Neural-network predictions for possibly hypothetical materials (not simulated directly)

At the ML-DFT-r2SCAN level, a-In–Al–W–O (29.8 at.% In, 4.2 at.% Al, 3.8 at.% W and 62.3 at.% O) (remark: a learned potential made the glass) shows a static dielectric constant ε0 of 16.4.

According to ML-DFT-r2SCAN, monoclinic Cd2HgS3 [Cc] has a bulk modulus B0 of 59 GPa.

According to ML-DFT-r2SCAN, orthorhombic Co5Ni2Pt [Pmmn] has a shear modulus of elasticity of 94 GPa.

According to ML-DFT-r2SCAN, a (150) slab of orthorhombic Li5BiMgSn5O16 [C222_1] has an IP of 6.17 eV.

At the ML-r2SCAN, from the Fermi surface level, orthorhombic Pt4Au [Immm] shows an average plasma frequency of 6.05 eV.

At the ML-DFT-r2SCAN level, orthorhombic BaHfRe2Sb6 [Aea2] shows a room-temperature resistivity of 120 μΩ·cm.

According to ML-r2SCAN+rVV10, Li2PuBr2Cl4 [C2/m] has an electron effective mass of 18.3 mₑ.

At the ML-DFT-r2SCAN level, a (100) slab of cubic YMg2Rh [F-43m] shows a specific surface energy of 1.04 J/m².